ML estimates for possibly hypothetical materials

TcBrF3 (space group #7) by ML-r2SCAN+rVV10 → enthalpy of formation -1.88 eV per atom
interface of gallium arsenide with InAlP (In content 6.25%), (001) orientation, at the in-plane lattice constant of GaAs by ML-HSE06 with spin–orbit coupling (remark: this method failed a lab check) → CBO (In0.0625Al0.9375P relative to GaAs) -0.27 eV